Bi1 Br6 Rb1 Zn1 (P-31c, #163) by ML-r²SCAN shifted to the HSE06 gap + SOC => predicted absorption onset relative to the band gap 0.01 eV
Ca3 Fe2 O6 (I4/mmm, #139) by ML-r²SCAN+U => mean vibrational frequency 316 cm^-1